Machine-learning estimates, not calculations

surrogate r²SCAN run on elemental silicon (Fd-3m), migration of the Ca(Si)–V(Si) pair, diamond-cubic, 2+ charge state finished: migration barrier = 2.08 eV
ML-HSE run on carborundum (F-43m), P hopping between interstitial positions, 3C, 1+ charge state finished: migration barrier = 2.02 eV
ML-estimated r²SCAN run on tantalum(III) nitride (P-6m2), migration of the Ca(Ta)–V(Ta) pair, WC-type finished: migration barrier = 3.77 eV
ML-predicted HSE run on gallia (C2/m), migration of the W(Ga)–V(Ga) pair, β-phase, 2- charge state finished: migration barrier = 2.9 eV
estimated HSE run on hafnium dioxide (Pca2_1), Ru hopping between interstitial positions, polar orthorhombic, 2+ charge state finished: migration barrier = 3.28 eV
ML-HSE run on zinc(II) sulfide (F-43m), Ru hopping between interstitial positions, zinc-blende, neutral charge state finished: migration barrier = 0.99 eV
surrogate r²SCAN run on gallium monoarsenide (F-43m), O hopping between interstitial positions, zinc-blende, 2- charge state finished: migration barrier = 1.8 eV
ML-estimated r²SCAN run on zirconium(III) nitride (Fm-3m), migration of the Pd(N)–V(N) pair, rock-salt finished: migration barrier = 3.71 eV